According to ML-r²SCAN, Ce$_{2}$AsON (space group P3m1, No. 156) has a r2SCAN gap without the coupling of 0.61 eV.
At the ML-r²SCAN level, barium orthostannate (space group P4$_{2}$/ncm, No. 138) shows a r2SCAN gap without the coupling of 3.52 eV.
At the ML-r²SCAN level, Si4H8AgFN8 (space group #2) shows a r2SCAN gap without the coupling of 3.72 eV.
According to ML-r²SCAN, Sb4S5 (space group P21) has a r2SCAN gap without the coupling of 1.52 eV.
According to ML-r²SCAN, SrCdOS (space group P63mc) has a r2SCAN gap without the coupling of 2.45 eV.
According to ML-r²SCAN, Hf$_{2}$H$_{8}$N$_{4}$O$_{4}$Se (space group P$\bar{1}$, No. 2) has a r2SCAN gap without the coupling of 3.83 eV.
According to ML-r²SCAN, MgCa$_{2}$As$_{2}$ (space group Cmc2$_{1}$, No. 36) has a r2SCAN gap without the coupling of 1.63 eV.
According to ML-r²SCAN, SnTa2TeO10 (space group P1) has a r2SCAN gap without the coupling of 2.99 eV.